Output of a DFT surrogate for known or invented materials (not simulated directly):

Q: What does an ML model of the study of adsorption in HSE06 (starting from r²SCAN's structures) give for the (001) surface of Ga8Cu7S15 (space group Pm)?
A: The hybrid-DFT (HSE06) adsorption energy for *S is 0.40 eV.

Q: What does ML-RPBE give for the (110) facet of NiBi2 (space group No. 71)?
A: The N adsorption energy (RPBE) is 1.44 eV.

Task: estimate the ML-r2SCAN result for the (221) facet of WPt5Cu4 (space group No. 123).
Answer: energy of adsorption of OH (r²SCAN meta-GGA) -0.83 eV

Task: estimate the ML model of the study of adsorption in HSE06 (starting from r²SCAN's structures) result for the (211) facet of SrWB4 (space group No. 55).
Answer: hybrid-DFT (HSE06) adsorption energy for *S -2.84 eV

Task: estimate the ML-BEEF-vdW, on RPBE's structures result for the (100) surface of BaMg4In2 (space group P42/mnm).
Answer: Cl adsorption energy (BEEF-vdW) -2.50 eV

Q: What does an ML model of the study of adsorption in HSE06+D4 (starting from r²SCAN's structures) give for the (113) facet of WCrNi14 (space group No. 123)?
A: The HSE06+D4 adsorption energy of oxygen is -0.97 eV.

Task: estimate the ML-RPBE result for the (10-10) facet of W2VCo3 (space group No. 194).
Answer: O adsorption energy (RPBE) -1.79 eV

Task: estimate the ML model of the study of adsorption in HSE06+D4 (starting from r²SCAN's structures) result for the (112) facet of ScTi4C2N3 (space group No. 71).
Answer: HSE06+D4 adsorption energy of chlorine -1.52 eV

Task: estimate the ML-RPBE result for the (11-20) facet of RaTiO3 (space group No. 160).
Answer: O adsorption energy (RPBE) 2.02 eV

Task: estimate the ML model of the study of adsorption in HSE06 (starting from r²SCAN's structures) result for the (110) facet of YSi12 (space group No. 225).
Answer: hybrid-DFT (HSE06) adsorption energy for *Cl -1.75 eV

Q: What does an ML model of the study of adsorption in HSE06+D4 (starting from r²SCAN's structures) give for the (001) facet of ErFe2As2 (space group No. 139)?
A: The OH adsorption energy (HSE06+D4) is -1.67 eV.

Q: What does ML-r2SCAN give for the (001) surface of BaIn9Sn4 (space group I4/mcm)?
A: The adsorption energy E_ads of S at the r2SCAN level is -0.96 eV.

Q: What does ML-RPBE give for the (100) facet of Ni2SbAs2Zn (space group No. 29)?
A: The H adsorption energy (RPBE) is 0.11 eV.

Q: What does ML-r2SCAN give for the (001) facet of K2ZnZrSeS3 (space group No. 1)?
A: The adsorption energy E_ads of H at the r2SCAN level is 1.28 eV.

Q: What does an ML model of the study of adsorption in HSE06+D4 (starting from r²SCAN's structures) give for the (100) facet of magnesium monoxide (space group No. 225)?
A: The H2O adsorption energy (HSE06+D4) is -0.60 eV.

Task: estimate the ML model of the study of adsorption in HSE06 (starting from r²SCAN's structures) result for the (20-21) facet of Zn(OH)Cl (space group No. 186).
Answer: hybrid-DFT (HSE06) adsorption energy for *H 1.09 eV

Q: What does ML-RPBE give for the (110) surface of KNd(CO3)2 (space group Pmn21)?
A: The E_ads of OH (RPBE) is 1.62 eV.

Task: estimate the ML-RPBE result for the (40-1) facet of Ca12As5N2 (space group No. 12).
Answer: N adsorption energy (RPBE) -0.68 eV

Task: estimate the ML model of the study of adsorption in HSE06 (starting from r²SCAN's structures) result for the (114) facet of Sr3Cu4Ge4 (space group No. 71).
Answer: CO adsorption energy (HSE06) -0.83 eV

Q: What does ML-RPBE give for the (103) facet of TlSc3Te2 (space group No. 71)?
A: The H adsorption energy (RPBE) is -0.05 eV.

Q: What does ML-r2SCAN give for the (001) facet of Ti2MoCu (space group No. 123)?
A: The adsorption energy E_ads of Cl at the r2SCAN level is -2.64 eV.

Q: What does ML-RPBE give for the (310) facet of Ni3Ir4O12 (space group No. 204)?
A: The H adsorption energy (RPBE) is -1.12 eV.

Task: estimate the ML-RPBE result for the (021) facet of CaAuZn3 (space group No. 63).
Answer: S adsorption energy (RPBE) -1.57 eV

Task: estimate the ML-r2SCAN result for the (201) facet of Y4GeSe3 (space group No. 65).
Answer: adsorption energy E_ads of S at the r2SCAN level -1.65 eV

Q: What does ML-RPBE give for the (101) facet of Sr2BeSb2 (space group No. 72)?
A: The H adsorption energy (RPBE) is 0.42 eV.

Task: estimate the ML-RPBE result for the (010) facet of Ca2TiO4 (space group No. 55).
Answer: S adsorption energy (RPBE) 0.37 eV

Q: What does ML-RPBE give for the (10-12) facet of Mn2FeO3 (space group No. 194)?
A: The N adsorption energy (RPBE) is 0.48 eV.

Q: What does ML-r2SCAN give for the (10-10) facet of Al5Sn4 (space group No. 193)?
A: The energy of adsorption of NH3 (r²SCAN meta-GGA) is -0.82 eV.

Task: estimate the ML-r2SCAN result for the (001) surface of CaLaGa2 (space group Amm2).
Answer: adsorption energy E_ads of O at the r2SCAN level -2.01 eV

Q: What does ML-r2SCAN give for the (001) facet of ZnNiSi (space group No. 129)?
A: The adsorption energy E_ads of N at the r2SCAN level is 0.23 eV.

Task: estimate the ML model of the study of adsorption in HSE06 (starting from r²SCAN's structures) result for the (001) facet of GaCrO4Cl (space group No. 12).
Answer: hybrid-DFT (HSE06) adsorption energy for *H -0.72 eV

Task: estimate the ML-RPBE result for the (111) facet of Y2PdAl8 (space group No. 123).
Answer: E_ads of CO (RPBE) -0.90 eV